# Values estimated by a neural network for possibly hypothetical materials (not simulated directly)

Task: estimate the ML-r²SCAN+rVV10 result for the single-layer PdS2/Ca2N interface.
Answer: unrelaxed work of separation 2.25 J/m²

Q: What does ML-r²SCAN+rVV10 give for the single-layer ZrSe2/Os (0001) interface?
A: The unrelaxed work of separation is 1.47 J/m².

Task: estimate the ML-r²SCAN+rVV10 result for the single-layer MoSSe (Se side down)/Cd (10-10) interface.
Answer: unrelaxed work of separation 0.43 J/m²

Q: What does ML-r²SCAN+rVV10 give for the single-layer GaTe/Ti2CCl2 interface?
A: The unrelaxed work of separation is 0.21 J/m².

Q: What does ML-r²SCAN+rVV10 give for the single-layer BiOCl/Nb (110) interface?
A: The unrelaxed work of separation is 1.04 J/m².

Q: What does ML-r²SCAN+rVV10 give for the single-layer ZrS3/Co (0001) interface?
A: The unrelaxed work of separation is 2.44 J/m².

Q: What does ML-r²SCAN+rVV10 give for the single-layer WSi2N4/NbSe2 interface?
A: The unrelaxed work of separation is 0.31 J/m².

Q: What does ML-r²SCAN+rVV10 give for the single-layer α-In2Se3 (octahedral In down)/Fe (110) interface?
A: The unrelaxed work of separation is 3.93 J/m².

Task: estimate the ML-r²SCAN+rVV10 result for the single-layer ZrS2/In (001) interface.
Answer: unrelaxed work of separation 0.53 J/m²

Task: estimate the ML-r²SCAN+rVV10 result for monolayer BiOBr on AuAl2(111).
Answer: unrelaxed work of separation 0.33 J/m²

Task: estimate the ML-r²SCAN+rVV10 result for the single-layer Sb2Te3/ZrSiTe interface.
Answer: unrelaxed work of separation 0.28 J/m²

Q: What does ML-r²SCAN+rVV10 give for the single-layer GeS/TaN (100) interface?
A: The unrelaxed work of separation is 2.70 J/m².